Estimates for ideal, clean interfaces

Compound, Method, Remark, Work of separation [J/m²]
TiSi₂(111) [Fddd]/cubic YAg(111) interface, surrogate r2SCAN+rVV10, -, 2.56
cubic AuZn(110)/orthorhombic YFeO₃(100) interface, surrogate r2SCAN+rVV10, this method failed a lab check: work of separation, 1.44
cubic TaN(100)/tetragonal PdS(001) interface, surrogate r2SCAN+rVV10, this method failed a lab check: work of separation, 2.17
tetragonal NbGa₃(001)/orthorhombic TaB(010) interface, surrogate r2SCAN+rVV10, -, 4.41
Pnma IrGe(001) on Fm-3m LiCl(100), surrogate r2SCAN+rVV10, this method failed a lab check: work of separation, 0.37
P6/mmm TaB2(10-11) on I4/mmm MoSi2(101), surrogate r2SCAN+rVV10, -, 3.78
Pmc21 AlGaN2(010) [wurtzite (10-10)] on C2/c GdNbO4(110), surrogate r2SCAN+rVV10, -, 1.48
O-terminated delafossite-type PdCoO₂(0001)–Ta(110) interface, surrogate r2SCAN+rVV10, "this method has passed no lab check, and failed one on pairs that react", 5.41
cubic Pd(100)/cubic Ge(110) interface, surrogate r2SCAN+rVV10, this method failed a lab check: work of separation, 3.9
Al-terminated 312 MAX-type Ti₃AlC₂(0001)–Sr(001) interface, surrogate r2SCAN+rVV10, "this method has passed no lab check, and failed one on pairs that react", 1.38
rhombohedral PtCoO₂(11-20)/trigonal SrMg₂Bi₂(10-11) interface, surrogate r2SCAN+rVV10, this method failed a lab check: work of separation, 1.8
Ccce AuSn4(010) on Fm-3m RbCl(100), surrogate r2SCAN+rVV10, this method failed a lab check: work of separation, 0.28
rhombohedral NiS(11-20)/hexagonal NbN(10-11) interface, surrogate r2SCAN+rVV10, -, 2.8
tetragonal Ti₅Te₄(110)/tetragonal Mo₃B₂(110) interface, surrogate r2SCAN+rVV10, -, 2.24
P4/mmm NbIr(101) on P21/m In6S7(001), surrogate r2SCAN+rVV10, this method failed a lab check: work of separation, 2.39
hexagonal AlTi₄N₃(0001)/cubic TiW(110) [bcc (110)] interface, surrogate r2SCAN+rVV10, -, 4.79